Estimated by a model fitted to DFT

Formula; Space group; Case; Functional; Remark; Result
monoclinic ZrO2; -; nearest-neighbour pair of a single C atom replacing Zr and a single Y atom replacing Zr; ML-estimated HSE06; shallow levels aren't counted; -3/-5 charge-state transition energy above the VBM 4.97 eV
HfO2; Pca21; substitutional Nb on the Hf site in the first coordination shell of La substituting for Hf; estimated HSE06; shallow levels aren't counted; -3/-4 ionization level above the VBM 5.86 eV